Surrogate-model predictions for real and hypothetical materials (not calculations).

film of cubic GaP(110) on rhombohedral TiNb3O6(10-11) by ML-r2SCAN+rVV10 with HSE06 band edges -> valence band discontinuity ΔE_v (positive if higher in GaP) 0.19 eV
film of cubic NaF(100) on chalcopyrite CuInTe2(103) by ML-r2SCAN+rVV10 with HSE06 band edges -> valence band discontinuity ΔE_v (positive if higher in NaF) -4.29 eV
P21/c Ba3P14(010) on F-43m ZnSe(100) by ML-r2SCAN+rVV10 with HSE06 band edges -> valence band discontinuity ΔE_v (positive if higher in Ba3P14) -0.36 eV
film of tetragonal InGaSb2(001) [zincblende (100)] on tetragonal ScVO4(110) by ML-r2SCAN+rVV10 with HSE06 band edges -> valence band discontinuity ΔE_v (positive if higher in InGaSb2) 4.04 eV
film of matlockite-type PbBrF(001) on cubic C(111) by ML-r2SCAN+rVV10 with HSE06 band edges -> valence band discontinuity ΔE_v (positive if higher in PbBrF) -0.33 eV
film of cubic RuTe2(110) on tetragonal AgAlS2(101) by ML-r2SCAN+rVV10 with HSE06 band edges -> valence band discontinuity ΔE_v (positive if higher in RuTe2) 0.58 eV
film of cubic KCl(100) on rhombohedral NaInSe2(01-12) by ML-r2SCAN+rVV10 with HSE06 band edges -> valence band discontinuity ΔE_v (positive if higher in KCl) -1.02 eV
film of rhombohedral RbTmS2(10-14) on orthorhombic MgB4(001) by ML-r2SCAN+rVV10 with HSE06 band edges (remark: 4f levels left out) -> valence band discontinuity ΔE_v (positive if higher in RbTmS2) -2.37 eV
I-42m Zr3GeO8(001) on P-3m1 CaZn2As2(10-11) by ML-r2SCAN+rVV10 with HSE06 band edges -> valence band discontinuity ΔE_v (positive if higher in Zr3GeO8) -4.62 eV
Fm-3m AgCl(110) on I41/a BaMoO4(101) by ML-r2SCAN+rVV10 with HSE06 band edges -> valence band discontinuity ΔE_v (positive if higher in AgCl) 1.90 eV
I4/mmm Ba4As2O(001) on R-3m Al4C3(0001) by ML-r2SCAN+rVV10 with HSE06 band edges -> valence band discontinuity ΔE_v (positive if higher in Ba4As2O) 0.50 eV
film of orthorhombic In4Te3(100) on orthorhombic Si2CN4(100) by ML-r2SCAN+rVV10 with HSE06 band edges -> valence band discontinuity ΔE_v (positive if higher in In4Te3) 2.24 eV
film of rhombohedral BaSnF6(01-12) on orthorhombic Sr2SnS4(100), fit 2 by ML-r2SCAN+rVV10 with HSE06 band edges -> valence band discontinuity ΔE_v (positive if higher in BaSnF6) -4.76 eV
P63/mmc Al5C3N(0001) on R-3m Ba3As2O8(01-15), fit 2 by ML-r2SCAN+rVV10 with HSE06 band edges -> valence band discontinuity ΔE_v (positive if higher in Al5C3N) 3.66 eV
film of rhombohedral RbLuO2(0001) on cubic Ba2MgWO6(111) by ML-r2SCAN+rVV10 with HSE06 band edges -> valence band discontinuity ΔE_v (positive if higher in RbLuO2) 1.25 eV
film of monoclinic Bi2In4S9(001) on cubic CoAl2O4(100) by ML-r2SCAN+rVV10 with HSE06 band edges -> valence band discontinuity ΔE_v (positive if higher in Bi2In4S9) 0.46 eV
P63/mmc MoSe2(0001) on R-3m Sr3P2O8(0001) by ML-r2SCAN+rVV10 with HSE06 band edges -> valence band discontinuity ΔE_v (positive if higher in MoSe2) 0.51 eV
film of rhombohedral LaCuO2(01-12) on kesterite-type Cu2ZnSnS4(100) by ML-r2SCAN+rVV10 with HSE06 band edges -> valence band discontinuity ΔE_v (positive if higher in LaCuO2) -0.51 eV
F-43m TiNiSn(110) on I4mm BaSrTi2O6(100) [perovskite (110)] by ML-r2SCAN+rVV10 with HSE06 band edges -> valence band discontinuity ΔE_v (positive if higher in TiNiSn) 2.92 eV
film of rhombohedral InGaZnO4(11-20) on orthorhombic Bi2S3(100), fit 2 by ML-r2SCAN+rVV10 with HSE06 band edges -> valence band discontinuity ΔE_v (positive if higher in InGaZnO4) -1.02 eV
Pnma CaTiO3(010) on Pm-3m CsCl(110) by ML-r2SCAN+rVV10 with HSE06 band edges -> valence band discontinuity ΔE_v (positive if higher in CaTiO3) 0.43 eV
Pnma SrSnO3(010) on Pnnm FeP2(101) by ML-r2SCAN+rVV10 with HSE06 band edges -> valence band discontinuity ΔE_v (positive if higher in SrSnO3) -2.26 eV
film of cubic MgS(100) on tetragonal HgCdTe2(001) [zincblende (100)] by ML-r2SCAN+rVV10 with HSE06 band edges -> valence band discontinuity ΔE_v (positive if higher in MgS) -1.03 eV
film of cubic Mg2Si(111) on monoclinic Ag2SiS3(10-1) by ML-r2SCAN+rVV10 with HSE06 band edges -> valence band discontinuity ΔE_v (positive if higher in Mg2Si) 1.83 eV
film of orthorhombic PbCl2(001) on anti-K2NiF4-type Ca4P2O(101) by ML-r2SCAN+rVV10 with HSE06 band edges -> valence band discontinuity ΔE_v (positive if higher in PbCl2) -2.80 eV
film of tetragonal LaOBr(001) on orthorhombic Ca2Si(100) by ML-r2SCAN+rVV10 with HSE06 band edges -> valence band discontinuity ΔE_v (positive if higher in LaOBr) -4.65 eV
film of rhombohedral KErTe2(10-11) on skutterudite IrAs3(110) by ML-r2SCAN+rVV10 with HSE06 band edges (remark: 4f levels left out) -> valence band discontinuity ΔE_v (positive if higher in KErTe2) -1.15 eV
film of rhombohedral InSe(0001) on trigonal Mg3Sb2(10-11) by ML-r2SCAN+rVV10 with HSE06 band edges -> valence band discontinuity ΔE_v (positive if higher in InSe) -1.58 eV
P-3m1 Rb2PtC2(11-20) on Fm-3m Rb2Se(111) by ML-r2SCAN+rVV10 with HSE06 band edges -> valence band discontinuity ΔE_v (positive if higher in Rb2PtC2) 1.45 eV
Cmc21 Al4CO4(110) on Fm-3m SrO(100), fit 2 by ML-r2SCAN+rVV10 with HSE06 band edges -> valence band discontinuity ΔE_v (positive if higher in Al4CO4) -0.10 eV
film of tetragonal CuBSe2(110) on cubic CaS(100), fit 2 by ML-r2SCAN+rVV10 with HSE06 band edges -> valence band discontinuity ΔE_v (positive if higher in CuBSe2) 0.52 eV
film of orthorhombic InGaN2(010) [wurtzite (10-10)] on hexagonal MoTe2(0001) by ML-r2SCAN+rVV10 with HSE06 band edges -> valence band discontinuity ΔE_v (positive if higher in InGaN2) -0.46 eV